Surrogate-model predictions

When cubic SrMg(100) on a bcc Na(110) substrate is calculated with estimated r2SCAN+rVV10, the work of separation is 0.74 J/m².
We ran estimated r2SCAN+rVV10 on P42/mnm TiO2(100) on I-42d CuAlS2(101) and found that its work of separation is 0.8 J/m².
When cubic Cu3NbS4(110) on a cubic Rb2S(110) substrate is calculated with estimated r2SCAN+rVV10, the work of separation is 1.22 J/m².
We ran estimated r2SCAN+rVV10 on tetragonal Ba3In2O6(001) on a cubic AlSb(100) substrate and found that its work of separation is 1.6 J/m².